Estimates, from a fitted model

# ML-estimated bandgap [eV]
NdTl2P2S7 2.6
In0.91Ga0.09P [F-43m] 1.5
SrCeCuS3 1.9
Mg2.88Zn0.12Sb2 0.9
YFe2ClO4 1.7
HfGeTe3.95Se0.05 0.53
K2Cd(MoO3)2 1.4
Cu2MgAs0.3Si0.7Se4 1.9